Machine-learning estimates for materials that may not exist (not calculations)

Formula, Space group, System, Theory, Surface energy [J/m²]
CrMoC, Pna2₁, (010) facet, ML-r2SCAN, 2.75
Ru₂Pd₃In₆Mg₁₄La₅, Cmcm, (001) facet, ML-r2SCAN, 0.95
Nb₄KS₃, P4/mmm, (001) facet, ML-r2SCAN, 0.36
SnBi₃, I4/mmm, (112) facet, ML-r2SCAN+rVV10, 0.43